Surrogate-model predictions for known or invented materials:

ML-r2SCAN predicts that BaZr3O4F6 in P1 has a modulus of rigidity (G) of 54 GPa. ML-r2SCAN predicts that Cs2BiSb2 in P-1, no. 2 (remark: without LO-TO splitting) has a maximum zone-center phonon frequency (no LO-TO splitting) of 183 1/cm. ML-r²SCAN with HSE06 band edges gives Al on the Ge site in Ge(SO3)2 in P2_1/c, no. 14 (remark: further charges may be stable) a (0/−) acceptor level above the valence band of 2.13 eV. ML-r²SCAN+rVV10 gives Li2ZnGeTe4 in Pc, no. 7 an average LTC at 300 K excluding isotope scattering, from r2SCAN Boltzmann transport calculations of 3.12 W/mK. ML-r²SCAN+rVV10 with HSE06 band edges predicts that MnPS3(001) (C2/m) covered by HfO2(011) (Pbca) has an Ev(HfO2) - Ev(MnPS3) of -0.17 eV. ML-HSE06 predicts that Tl2Sr2MgCu2O8 in I4/mmm, no. 139 has a predicted band gap Eg of 1.43 eV. ML-r2SCAN gives the (12-38) surface of Ti2Ta4CoAl in R-3m a specific surface energy of 2.45 J m-2. ML-r2SCAN predicts that amorphous Si50Al40Y10 oxynitride with 22% N (remark: a learned potential made the glass) has a predicted Eg (with band tails) of 3.65 eV. ML-r2SCAN gives Mn8Fe3Ge7 in P6_3/mmc, no. 194 a modulus of rigidity (G) of 62 GPa. ML-r2SCAN gives Zn3Ta2O8 in Pna21 a formation enthalpy of -2.42 eV per atom. ML-r²SCAN+rVV10 predicts that Se/V site exchange in V4SbSe8 in F-43m, no. 216 (charge: 0) has a swap energy ΔE_swap for two nearby atoms of 3.88 eV. ML-r²SCAN+U predicts that Fe(SeO3)F in P2_1/c, no. 14 (300 K) has a lattice thermal conductivity κ_pure of isotopically pure material of 4.8 W/mK. ML-HSE06, on the structure from r²SCAN+rVV10 gives Ca5MnAl2Se9 in P1, no. 1 an electronic dielectric constant of 5.26. ML-HSE06 gives glassy Mg0.49Si0.43Y0.08O0.845N0.416 (remark: a learned potential made the glass) a predicted Eg (with band tails) of 4.10 eV. ML-r²SCAN+rVV10 gives glassy 33.3Ga2O3·66.7SiO2 (remark: a learned potential made the glass) a modulus of elasticity of 70 GPa. ML-r2SCAN predicts that a (110)-oriented TiMnAs2 surface in Pmn2_1, no. 31 has an electron work function of 4.75 eV.